Predictions of a model fitted to DFT for possibly hypothetical materials (not calculations)

* cubic AuInMg (F4̄3m): ML-r2SCAN meta-GGA predicted band gap 0.00 eV